ML-r2SCAN+rVV10 gives melt-quenched amorphous (ZnO)0.464(In2O3)0.19(SnO2)0.202(WO3)0.143 (remark: a learned potential made the glass) a formation energy of -1.8 eV atom⁻¹.
ML-r2SCAN+rVV10 gives amorphous Si72Hf28 oxynitride with 68% N (remark: a learned potential made the glass) a formation energy of -1.8 eV atom⁻¹.